Values estimated by a neural network for materials that may not exist:

When the (010) PaBiBa2S6 surface [C2/m, No. 12] is calculated with ML-r2SCAN+rVV10, the VBM depth below vacuum is 5.50 eV.

When PtCsTe [Pmma, No. 51] is calculated with ML-r2SCAN+rVV10, the predicted energy band gap is 0.00 eV.

When MnW7S15Br [Cm] is calculated with ML-HSE06, the predicted energy band gap is 0.48 eV.

When BiNiCuS3 [P212121, No. 19] is calculated with ML-r2SCAN, the ε_∞ (r2SCAN) is 17.9.

We ran ML-r2SCAN on non-crystalline Ti13.3Al13.3La7.7Si2.6O63.2 (remark: a learned potential made the glass) and found that its formation energy per atom is -3.25 eV/atom.

We ran an ML model of a learned potential on amorphous As22Te62Se16 and found that its density is 5.35 g/cm3.

We ran ML-r2SCAN on BiNp4CaBa2O16 [P-1, No. 2] and found that its predicted energy band gap is 1.00 eV.

We ran ML-r2SCAN+rVV10 with HSE06 band edges on the gold(001)/magnesium tungstate (−111) (wolframite type) interface and found that its Φ_Bn is 1.07 eV.

We ran ML-r2SCAN+rVV10 on non-crystalline Bi26.1Nb5.5Hf5.1O63.2 (remark: a learned potential made the glass) and found that its formation energy per atom is -1.99 eV/atom.

We ran ML-r2SCAN+rVV10 on In2K4Cs3P5 [I-42d, No. 122] and found that its predicted energy band gap is 1.17 eV.

We ran ML-r2SCAN+rVV10 with HSE06 band edges on thallium fluoroberyllate (001) on Ba2OTe(001), coincidence cell 2 and found that its band offset VBM(Tl2BeF4) − VBM(Ba2OTe) is -2.67 eV.

We ran ML-r2SCAN on the (013) surface of SrMgMn [Imma] and found that its work function Φ is 2.90 eV.